* face-centered cubic magnesium metal, (001) facet: ML-DFT-r2SCAN surface energy σ 0.7 J/m^2
* rhombohedral Li$_{4}$CuSiAu$_{4}$ (space group No. 148): ML-DFT-r2SCAN estimated band gap E$_{g}$ 0.0 eV
* orthorhombic Ba$_{3}$AsH$_{18}$C$_{18}$Se$_{2}$ (space group No. 25): ML-r²SCAN+rVV10 bulk modulus B 42 GPa
* spinel MgSc$_{2}$S$_{4}$(110) on cubic RuSi(100): ML-r²SCAN+rVV10 (remark: this method failed a lab check) work of interfacial separation 1.3 J/m^2
* tetragonal ZnMg$_{30}$CaO$_{32}$ (space group No. 123), vacant Mg site: ML-DFT-HSE06 (remark: further charges may be stable) (1-/0) level relative to the valence band maximum 0.7 eV
* amorphous W62Hf22Si16 oxide: ML-r²SCAN+rVV10 (remark: a learned potential made the glass) formation energy -2.6 eV atom⁻¹
* LaNaO5RbTa (space group P4/nmm): ML-r²SCANh estimated band gap E$_{g}$ 5.1 eV
* orthorhombic IrGe (space group No. 62), (011) facet: an ML model of the study of adsorption in HSE06 (starting from r²SCAN+rVV10's structures) HSE06 adsorption energy of S -0.7 eV
* NbSn/a-SiO$_{2}$ stack: ML-DFT-r2SCAN (remark: a learned potential made the glass; this method failed a lab check) effective metal work function 4.4 eV
* Si(110) contacted by MoPt$_{2}$Si$_{3}$: ML-r²SCAN with HSE06 band edges (remark: this method failed a lab check) Schottky barrier Φ$_{n}$ 0.7 eV
* orthorhombic Zr$_{3}$O$_{3}$N$_{2}$ (space group No. 36): ML-DFT-r2SCAN (remark: without LO-TO splitting) top zone-centre optical mode 779 cm⁻¹
* glassy Si$_{15.6}$P$_{7}$W$_{5.8}$Al$_{2.1}$O$_{69.4}$: ML-r²SCAN+rVV10 (remark: a learned potential made the glass) material density 3.1 g/cm³
* trigonal CsNbP$_{2}$O$_{8}$ (space group No. 147): ML-r²SCAN+rVV10 G 25 GPa
* A15 tantalum metal, dilute-limit In incorporation: ML-DFT-r2SCAN dissolution energy from the elemental solute 0.0 eV
* monoclinic Nb$_{2}$CuTe$_{4}$ (space group No. 6): ML-DFT-r2SCAN E$_{form}$ -0.4 eV atom⁻¹
* a-Ge$_{0.7}$Sc$_{0.3}$O$_{1.85}$/GaN: ML-r²SCAN with hybrid band edges (remark: a learned potential made the glass; this method failed a lab check) band offset CBM(Ge$_{0.7}$Sc$_{0.3}$O$_{1.85}$) − CBM(GaN) 1.3 eV
* IBH3 (space group C2/m), (110) surface plane: ML-DFT-r2SCAN valence band maximum below the vacuum level 6.8 eV
* tetragonal ZnNaP (space group No. 129), substitutional Ni on the Zn site: ML-r²SCAN with HSE06 band edges (remark: further charges may be stable) (1-/0) level relative to the valence band maximum 0.8 eV
* hexagonal ordered Mg$_{0.25}$Cd$_{0.75}$ (space group No. 194), interchange of one Cd atom and one Mg atom, charge: 0: ML-DFT-r2SCAN antisite pair formation energy (nearby sites) 0.2 eV
* tetragonal Ga$_{5}$Co$_{4}$Ir (space group No. 123): ML-DFT-r2SCAN (remark: without LO-TO splitting) top zone-centre optical mode 284 cm⁻¹
* monoclinic Hf$_{2}$PdO$_{6}$ (space group No. 15): ML-DFT-HSE06 static dielectric constant κ 18
* monoclinic MoV$_{2}$GdBa$_{2}$O$_{8}$ (space group No. 11): ML-r²SCAN+U G 77 GPa
* GaSi64 (space group P-43m): ML-DFT-r2SCAN G 57 GPa
* cubic Ho$_{3}$CBi (space group No. 221): ML-r²SCAN, quasi-harmonic to first order r2SCAN-calculated average linear thermal expansivity at room temperature 11 ×10⁻⁶ K⁻¹